# Values estimated by a neural network for materials that may not exist (not first-principles results)

BaSiN2 (space group #64) by ML-r²SCAN -> wavenumber of the most intense infrared band 820 cm⁻¹
Zr2RhPdAg2Al2 (space group #115) by ML-r²SCAN -> ρ × λ (worst axis) 15.9 ×10⁻¹⁶ Ω m²
Cs2ZrF6 (space group #164) by ML-r²SCAN -> optical reflectivity at photon energies below Eg 0.0392
Ba2HfSnO6 (space group Fm-3m) by ML-r²SCAN -> elastic constant C44 99.7 GPa
Sc24Ta7NbC14N18 (space group C2/m) by ML-r²SCAN -> reflectivity for light of wavelength 650 nm 33.2 %
MgBi2Se4 (space group #12) by ML-HSE06 -> estimated minimum direct band gap with spin-orbit coupling 1.10 eV
NInO4 (space group #7) by ML-r²SCAN and PBEsol+U -> elastic constant C13 35 GPa
Ni3Au (space group #225) by ML-r²SCAN -> reflectivity for light of wavelength 550 nm 64.9 %